Estimates from a network trained on simulations for known or invented materials

Within ML-DFT (r2SCAN), a CdAl3Ag4(100) slab (space group P-4m2, #115) is found to have a surface energy of 0.80 J/m².